Ba2Ga(CN2)2N (Cm, No. 8) by ML-r2SCAN → magnetization M 0.000 Bohr magnetons per atom
(ClO2)Rh4Ge4OF27 (P-1) by ML-r2SCAN+rVV10 → magnetization M 0.009 Bohr magnetons per atom